## RbHSO4 [P21/c], (010) surface, from the bulk band edges
ML-HSE06 hybrid DFT results
ionisation energy: 8.28 eV

## Ge<sub>3</sub>Se<sub>4</sub> [P2<sub>1</sub>/c, No. 14], (001) surface, from the bulk band edges
ML-r2SCAN meta-GGA results
ionisation energy: 5.21 eV

## KF [P63/mmc], (10-12) surface, from the bulk band edges
ML-HSE06 hybrid DFT results
ionisation energy: 7.41 eV

## Ba<sub>3</sub>Al<sub>2</sub>S<sub>6</sub> [C2/c, No. 15], (010) surface, from the bulk band edges
ML-r2SCAN+rVV10 results
ionisation energy: 3.98 eV

## BaFeSi<sub>4</sub>O<sub>10</sub> [P4/nmm, No. 129], (001) surface, from the bulk band edges
ML-HSE06 hybrid DFT results
ionisation energy: 3.93 eV

## Sr2ScNbO6 [P21/c], (10-1) surface, from the bulk band edges
ML-r2SCAN meta-GGA results
ionisation energy: 6.47 eV

## K<sub>6</sub>Li<sub>3</sub>AlSb<sub>4</sub> [P6<sub>3</sub>/mmc, No. 194], (10-12) surface, from the bulk band edges
ML-r2SCAN+rVV10 results
ionisation energy: 2.90 eV

## Ga2GeSbTe2 [Pnma], (100) surface, from the bulk band edges
ML-r2SCAN meta-GGA results
ionisation energy: 4.77 eV